Surrogate-model predictions

ML-DFT-HSE06 run on Si (Fd-3m), vanadium migration by the vacancy mechanism, diamond-cubic, on Si's site, paired with a vacancy of Si, charge 0 finished: migration barrier = 1.7 eV
ML-predicted r2SCAN run on ZrO2, Au(i)^+3, tetragonal finished: rate-limiting migration barrier = 2.3 eV
ML-r2SCAN run on SiC, S on Si moving with a neighbouring V_Si carrying total charge 0, 4H finished: migration barrier = 5.88 eV
ML-r2SCAN run on diamond, Co interstitial with charge +2 finished: migration enthalpy = 1.05 eV
surrogate r2SCAN run on Sc2O3 (Ia-3), vacancy-mediated W_Sc (V_Sc partner) carrying total charge 0, bixbyite finished: migration barrier = 3.37 eV
estimated r2SCAN run on ZnO (P63mc), Si migration by the vacancy mechanism, wurtzite, on O's site, paired with a vacancy of O, charge 0 finished: migration barrier = 2.13 eV
ML-estimated r2SCAN run on Y2O3 (Ia-3), Cl migration by the interstitial mechanism, bixbyite, charge +1 finished: migration barrier = 1.64 eV